Surrogate-model predictions

TbTe (100)/Ru (10-10) interface
functional: ML-estimated r²SCAN+rVV10
work of separation: 2.8 J/m²

Pd7Se2 (001)/RbLaO2 (10-14) interface
functional: ML-estimated r²SCAN+rVV10
remark: this method failed a lab check: work of separation
work of separation: 1.1 J/m²

Ba2ZnO3 (001)/Sr3Sn2O7 (100) interface
functional: ML-estimated r²SCAN+rVV10
work of separation: 0.8 J/m²

Nb3Ge (111)/monoclinic MoTe2 (001) interface
functional: ML-estimated r²SCAN+rVV10
work of separation: 1.9 J/m²

P63/mmc Mg(0001) on Cmce BaSiN2(010)
functional: ML-estimated r²SCAN+rVV10
remark: this method failed a lab check: work of separation
work of separation: 0.3 J/m²

V2GaC (0001)/hexagonal YSi2 (10-11) interface
functional: ML-estimated r²SCAN+rVV10
work of separation: 3.7 J/m²

NiMnSb (111)/GaAs (111)B interface
functional: ML-estimated r²SCAN+rVV10
remark: this method failed a lab check: work of separation
work of separation: 2.4 J/m²

Zr5Al3C (10-10)/ZnSe (100) interface
functional: ML-estimated r²SCAN+rVV10
remark: this method failed a lab check: work of separation
work of separation: 1.9 J/m²